Estimates, from a fitted model

For each compound: ML-estimated thermal conductivity [W/m·K]; ML-estimated bulk modulus [GPa]; ML-estimated enthalpy of formation from the elements [eV/atom]; ML-estimated highest optical mode frequency [cm-1]
Te2FeS: 2.41, 46.6, -0.24, 345
FeSbSe: 5.9, 101, -0.28, 321
Ca5Bi6Te2: 12.2, 40.2, -0.91, 173
Na2ZrTeO6: 3.73, 138, -2.32, 830
Cd0.96Zn0.04Te: 3.36, 41.4, -0.51, 161
GePbS2 (Pnma): 0.82, 40.2, -0.47, 330
BeTi2O5: 6.5, 175, -3.21, 915
Sc0.2Yb1.8Si2O7: 4.19, 152, -3.49, 1038
Sm3Al5O12: 8.3, 181, -3.65, 859
MoOs2PbO9: 2.39, 100, -1.40, 880
ZrMnO: 6.5, 148, -1.92, 468
Sn2Ni: 52, 96, -0.24, 179
KTbTi2O6: 2.58, 166, -3.35, 821
Zr0.33Ti0.67CoSb: 13.7, 134, -0.70, 275
AlGeTe3 (R-3): 1.07, 33.9, -0.33, 386
AlCrRh2: 23.2, 206, -0.57, 319
rubidium tetraselenotungstate (Rb2WSe4): 0.84, 13.3, -0.90, 324
CuH2Pr0.1La0.9O: 2.32, 77, -1.37, 1523
As3Ga2P: 3.86, 60, -0.28, 370
Ti2Sc2O7 (C2/m): 4.71, 149, -3.54, 884
Lu3Bi5O12: 1.58, 76, -2.23, 663
Ba2SiI2O3 (I4): 1.40, 35.2, -2.82, 989
Sr0.81Ba0.19F2: 3.56, 66, -4.22, 321
Zn3Ge2Te6: 1.84, 33.3, -0.34, 249